formula, symmetry, theory, estimated band-gap energy [eV]
AgScTe2, No. 122, ML-hybrid DFT (HSE06), 2.18